Compound; Symmetry; Theory; Result
BaGe2Sb9S9O2; C2/m; ML-vdW-DF-cx; atomic volume 26.2 Å^3/atom
Au5Pt2Ni5; P4bm, tetragonal; ML-r²SCAN; reflectivity for light of wavelength 450 nm 57.8 %
Re2HgBr6; C2/m, monoclinic; ML-r2SCAN+rVV10 shifted to the HSE06 gap; direct absorption coefficient at 589 nm 2.7 per μm
MoCoCa2O6; C2/m, monoclinic; ML-r2SCAN+U+rVV10; predicted minimum direct band gap 1.92 eV
Ca2CoAs2O8; Cmc2_1, orthorhombic; ML-r2SCAN+U; width of the largest phonon bandgap 197 1/cm
film of ScSe (100) [Fm-3m] on WSi2 (110) [I4/mmm]; -; ML-r2SCAN+rVV10; shortest film–substrate distance 2.61 Å
LaAu7Al5; Imm2; ML-r²SCAN; total solar absorptance of an opaque surface 31.4 %
Cu3LaSi; P4/nmm, tetragonal; ML-r²SCAN; imaginary part of the interband dielectric function at 0.5 eV 64